| Compound | Symmetry | Theory | Vibrational free energy (600 K) [meV/atom] |
|---|---|---|---|
| Zn8Ga15SbO32 | R-3m, rhombohedral | ML-r²SCAN | -41 |
| Y4Cu4O4SeS3 | P4mm | ML-r²SCAN | -124 |
| Cd2Pa2O7 | Fd-3m, cubic | ML-r²SCAN | -102 |
| Zn3AsON3 | Cm, monoclinic | ML-r²SCAN | -44 |
| La6Lu3ScSb4 | P4/mmm | ML-r²SCAN | -238 |
| Sr2FeAl3O8 | P2_1, monoclinic | ML-r²SCAN+U+rVV10 | -35 |
| Ca3Zr2O7 | Cmc2_1, orthorhombic | ML-r²SCAN | -57 |
| LaPt3B | Pm-3m, cubic | ML-r²SCAN | -194 |
| FeCu2NiAsO7 | R-3m, rhombohedral | ML-r²SCAN+U | -38 |
| Zn2ZrAl | I4_1/amd, tetragonal | ML-r²SCAN | -144 |
| Y11TcF36 | P1 | ML-r²SCAN | -80 |
| MgPdF6 | R-3 | ML-r²SCAN | -60 |
| GeOS | P2/m, monoclinic | ML-r²SCAN+rVV10 | -73 |
| BiGeF7 | P6_3, hexagonal | ML-r²SCAN | -94 |
| CaFe2O4-type BaGd2O4 | - | ML-r²SCAN+rVV10 | -103 |
| Sr3Ti2Bi4 | P21/c | ML-r²SCAN+rVV10 | -232 |
| ScSiO3 | P-31m, trigonal | ML-r²SCAN+rVV10 | 4 |
| Cu2B2Te3S | C2, monoclinic | ML-r²SCAN | -119 |
| Y2(SeO3)3 | P-1, triclinic | ML-r²SCAN | -64 |
| Y2GaGe2F17 | I-42d, tetragonal | ML-r²SCAN | -73 |
| Zn4Zr3TiN8 | P3m1, trigonal | ML-r²SCAN | -52 |
| B8Te9O3 | Cc, monoclinic | ML-r²SCAN+rVV10 | -75 |
| Co3GeSi2 | P6/mmm, hexagonal | ML-r²SCAN | -88 |
| K2NaGaAs2 | Pmmn, orthorhombic | ML-r²SCAN+rVV10 | -191 |